IrMnO₄ [I4₁md] was studied in ML-r2SCAN, where its predicted band gap equals 0.00 eV.
BiGaHfO₅ [C2/c] was studied in ML-HSE06, where its predicted band gap equals 3.67 eV.
Within ML-r2SCAN, Au₆Fe₂Sc₂Sn₁₃ [P3̄m1] is found to have a plasma frequency of 3.26 eV.
Within ML-r²SCAN+rVV10, C5H3Zn2N3O5 [R3m] is found to have a formation energy of -0.74 eV per atom.